Estimated by a model fitted to DFT

| Crystal | Theory | Work per unit area to separate the interface into two free surfaces [J/m^2] |
|---|---|---|
| Sb (0001) on top of PrPt2 (100) | estimated r²SCAN+rVV10 | 1.8 |